Surrogate-model predictions

At the surrogate HSE06 level, interstitial iron diffusion in SiC [F-43m] (3C, charge +1) shows a rate-limiting migration barrier of 2.48 eV.